Estimated by a model fitted to DFT

We ran surrogate HSE on a complex of a phosphorus-for-hafnium substitution and a sodium-for-hafnium substitution in ferroelectric orthorhombic HfO2 and found that its E_bind for Na_Hf (q = -3) + P_Hf (q = -3) → (Na_Hf–P_Hf) (q = -6) (positive means attraction) is -0.76 eV.